Within ML-r²SCAN+rVV10, C₉H₁₅BN₈ (P1̄) is found to have a mean electron mass of 7 m_e.